Approximate values from a learned model (not first-principles results)

Formula; Space group; Method; Plasma frequency [eV]
ScTi4Al; Cmmm; ML-DFT-r2SCAN; 2.24
Be6Si9Ni24Au; P-6m2; ML-DFT-r2SCAN; 2.94